potassium strontium sulfate (R-3m); ML-r²SCAN; incompressibility 50.3 GPa
Ca2RuIn (Pmmm); ML-r²SCAN; incompressibility 47.8 GPa
Sc5AsS4 (C2/m); ML-r²SCAN; incompressibility 101 GPa
CaLaZnIn (F-43m); ML-r²SCAN; incompressibility 44.5 GPa